# Learned estimates of DFT results for real and hypothetical materials

Crystal; Space group; System; Method; Lattice thermal conductivity without isotope scattering [W/(m·K)]
Ag2SrSiS4; I-42m; at 300 K; ML-r²SCAN; 0.85